Estimates only: a machine-learned model predicted what each named method would give, and no value below is a calculation or measurement. Some random noise has been added.

We consider tetragonal SrTiO3 with the F interstitial sitting right next to an interstitial Mo atom, for which the surrogate HSE06 pair dissociation energy (energy needed to split the neutral pair into isolated neutral defects) is 3.6 eV.
Modelling the first-neighbour pair formed by an extra Cr atom on the monolayer and an adsorbed Mn atom in monolayer MoTe2 with surrogate HSE06, one finds that the binding energy (separated minus paired, all defects neutral) is -0.1 eV.
For the S interstitial paired with the F_O substitutional defect at nearest-neighbour distance in hexagonal La2O3 (remark: all defects neutral), the pair binding energy expected from surrogate HSE06 is 3.61 eV.
Next is Sb at a site normally held by S immediately neighbouring Ta at an interstitial site in bulk 2H-WS2, where surrogate HSE06 puts the pair stabilization energy (energy saved by combining two neutral defects into a neutral complex) at 0.9 eV.
